Crystal; Space group; Case; Method; Remark; Result
Sm2NiBC; Pnma; -; ML-r2SCAN; -; elastic shear modulus 43.8 GPa
B4Al2O9 (100) surface; P21/c; from the bulk band edges; ML-r2SCAN; -; ionization energy 8.20 eV
SrCrN3 (001) surface; P21/m; -; ML-r2SCAN; -; work function Φ 2.76 eV
C5H5ClN2; P-1; -; ML-r2SCAN+rVV10; -; E_form -0.05 eV atom⁻¹
AcBi16Sc15O48 (2-1-16) surface; R3; -; ML-r2SCAN; -; γ_surf 0.97 J m-2
KNa2H3SeS2; P4/nmm; -; ML-r2SCAN; -; effective mass of holes 2.11 mₑ
AlGaN2(010) [wurtzite (10-10)] deposited on SrCO3(001); -; -; ML-r2SCAN+rVV10; this method failed a lab check; ideal work of separation (W_sep) 1.03 J m-2
MoTi2PdO8; C2; -; ML-r2SCAN; without LO-TO splitting; top zone-centre optical mode 837 1/cm
Pd(111)/ML MoSe2 contact; -; -; ML-r2SCAN+rVV10 with HSE06 band edges; this method failed a lab check; electron Schottky barrier 1.01 eV
TiSe2(0001)/Ba2OTe(001) stack; -; -; ML-r2SCAN+rVV10 with HSE06 band edges; this method failed a lab check; electron Schottky barrier 2.33 eV
Zn3In4Te5S4; Imm2; -; ML-r2SCAN; -; electronic contribution to the dielectric constant from r2SCAN 7.55
Ag7Au2; Cm; -; ML-PBEsol; -; incompressibility 127 GPa
Si0.5Ge0.5/Si0.9375Ge0.0625 interface grown on Si0.96875Sn0.03125(001); -; -; ML-HSE06 with spin–orbit coupling; this method failed a lab check; ΔEc (Si0.9375Ge0.0625 relative to Si0.5Ge0.5) -0.23 eV
indium (In); I4/mmm; Pt at infinite dilution; ML-r2SCAN; -; ΔH_sol (elemental solute reference) -0.41 eV
BaHf(BO3)2; R-3c; Sc on B's site, in the growth that favours it most; ML-r2SCAN with HSE06 band edges; further charges may be stable; ΔHf (EF = E_VBM + Eg/2) 1.47 eV
Fe4SnGe9Te12Se8; P212121; -; ML-r2SCAN; -; total (electronic + ionic) dielectric constant 18.8
GaCo9Sb3Ir3; P31m; -; ML-HSE06; -; predicted band gap Eg 0.00 eV
BaGe/6H-SiC(000-1); -; -; ML-r2SCAN with HSE06 band edges; this method failed a lab check; electron Schottky barrier 1.94 eV
Nb(110) deposited on Ta2Ni(101); -; -; ML-r2SCAN+rVV10; this method failed a lab check; ideal work of separation (W_sep) 4.89 J m-2
ordered BaIn2.5Al1.5; P-4m2; -; ML-r2SCAN; -; predicted band gap Eg 0.00 eV
Ca(111) on LiYF4(101) (scheelite structure); -; -; ML-r2SCAN+rVV10; this method failed a lab check; separation work 0.65 J m-2
I4/mcm CuAl2(101) on P2/c InTaO4(110); -; -; ML-r2SCAN+rVV10 with HSE06 band edges; this method failed a lab check; electron Schottky barrier 1.12 eV
TiNb2Ga4; I4/mmm; -; ML-r2SCAN; -; unscreened plasma frequency 2.30 eV
tin (Sn); Fm-3m; Mn at infinite dilution; ML-r2SCAN; -; ΔH_sol (elemental solute reference) 0.50 eV